However they are worded, all statements below give machine-learned estimates of the named method's results, not calculations or measurements. Some random noise has been added.

Going by ML-predicted r2SCAN+rVV10, the separation energy per unit area (after relaxation, impurity kept on the side that minimizes the energy) for the CuAu(101)-on-rock salt-type TaC(001) interface carrying S impurities at 3.8e14 cm⁻² (remark: this method has passed no lab check, and failed one on pairs that react) should be 1.1 J/m².
Density functional theory with ML-predicted r2SCAN puts the film-substrate work of separation (including relaxation, with the impurity remaining on the surface where it is more stable) for the Tl(0001)/ζ-Fe2N-type W2C(101) boundary decorated with 3.1e14 atoms/cm² of O (remark: not checked against measurements) at 1.0 J/m2.
The entry for NiAl(110) on WSi-ended W5Si3(110) (W5Si3 structure) with F at an areal density of 10.5 nm^-2 where the two meet (remark: this method has passed no lab check, and failed one on pairs that react) records the ML-predicted r2SCAN+rVV10 work of separation (relaxed separated slabs minus the joined interface, per unit area, with the impurity on its preferred side) as about 0.7 J/m2.
ML-predicted r2SCAN | a film of Zn(0001) on SrMoO4(001) (scheelite structure) with 2/3 ML of H at the interface (remark: not checked against measurements) | relaxed film-substrate work of separation | 0.00 J/m²
With the ML-predicted r2SCAN functional, the relaxed work of separation (impurity left on the energetically preferred surface) for a film of NiAl(110) on rock salt-type TaN(110) with 6.1 atoms of Mg per square nanometre at the interface (remark: not checked against measurements) works out to 1.8 J/m2.
The ML-predicted r2SCAN+rVV10 data give the work of separation (relaxed separated slabs minus the joined interface, per unit area, with the impurity on its preferred side) for the Ru(0001)/rhombohedral perovskite-type LaAlO3(10-10) interface with O at a coverage of 3/4 ML (remark: this method failed a lab check: a work of adhesion's change between two substrates) as 1.15 J/m².
Our ML-predicted r2SCAN estimate of the relaxed work of separation (impurity left on the energetically preferred surface) for CuAu(101) deposited over a sheet density of 6.2e14 P atoms per cm² on TiSi(210) (FeB structure) (remark: not checked against measurements) is 1.1 J/m2.
For V-ended VB2(0001) (aluminium diboride structure) covered first with 5.0 H atoms per square nanometre and then with Pt3Sn(111) (remark: not checked against measurements), we find the ML-predicted r2SCAN work of separation (relaxed separated slabs minus the joined interface, per unit area, with the impurity on its preferred side) to be 2.8 J/m².
The table lists the ML-predicted r2SCAN+rVV10 interfacial work of separation (both surfaces relaxed, impurity retained by the one that binds it more strongly) for the Pd(001)/ζ-Fe2N-type W2C(111) interface with 6.1e14 atoms/cm² of H (remark: this method has passed no lab check, and failed one on pairs that react) as 3.54 J/m².
The entry for PtCoO2(11-20) (delafossite structure) covered first with Mn at a coverage of 0.80 ML and then with CuPd(110) (remark: not checked against measurements) records the ML-predicted r2SCAN relaxed work of separation as about 3.84 J/m2.
Here the work of separation (relaxed, with the impurity staying on whichever surface gives the lower energy) for rock salt-type LiCl(001) covered first with 2.9 atoms of B per square nanometre and then with Pt(001) (remark: not checked against measurements) is given by ML-predicted r2SCAN as 0.2 J/m².
According to ML-predicted r2SCAN, the relaxed separation work (lower of the values for leaving the impurity on the film or on the substrate) for polar orthorhombic hafnia-type ZrO2(210) covered first with B at 4.3 atoms per nm² and then with TiAl(101) (remark: not checked against measurements) equals 1.5 J/m2.
The ML-predicted r2SCAN+rVV10 number for the work of separation of Bi(0001) on orthorhombic perovskite-type LaScO3(010) with 13.0 atoms/nm² of O between them (remark: this method failed a lab check: a work of adhesion's change between two substrates) is 1.49 J/m².
Note on a layer of Cr(110) on a substrate of Sn-ended Zr2SnC(0001) (211 MAX structure) with 4.1e14 Cl atoms per square centimetre sandwiched between them (remark: this method has passed no lab check, and failed one on pairs that react): work of separation with ML-predicted r2SCAN+rVV10 is 0.7 J/m².
We consider a film of Co(0001) on molybdenum disilicide-type WSi2(001) with H at an areal density of 13.0 nm^-2 at the interface (remark: not checked against measurements), for which the ML-predicted r2SCAN relaxed work of separation (impurity left on the energetically preferred surface) is 2.3 J/m².
The relaxed adhesion energy (work per area to split the interface, minimized over which surface keeps the impurity) that ML-predicted r2SCAN+rVV10 assigns to Li(110) deposited over a sheet density of 9.2e14 P atoms per cm² on Ta2C(0001) (anti-CdI2 structure) (remark: this method has passed no lab check, and failed one on pairs that react) is about 2.5 J/m2.
The ML-predicted r2SCAN+rVV10 value of the interfacial work of separation (both surfaces relaxed, impurity retained by the one that binds it more strongly) for an overlayer of Sb(0001) on GaN(11-20) (wurtzite structure) with F at 1.57 monolayer coverage at the buried interface (remark: this method failed its lab check) is about 0.8 J/m2.
